Estimated by a model fitted to DFT

[surrogate r2SCAN+rVV10] CoAl(110)/TiN(110) (remark: this method has passed no lab check, and failed one on pairs that react): ideal work of separation = 3.09 J/m^2
[surrogate r2SCAN+rVV10] tetragonal CuInTe2(001) on cubic AlSb(100): ideal work of separation = 1.94 J/m^2
[surrogate r2SCAN+rVV10] orthorhombic MoGe2(001) on tetragonal MgSb2O6(001) (remark: this method failed a lab check: work of separation): ideal work of separation = 3.17 J/m^2
[surrogate r2SCAN+rVV10] cubic TaC(100) on cubic DyNiSb(100) (remark: this method failed a lab check: work of separation): ideal work of separation = 2.02 J/m^2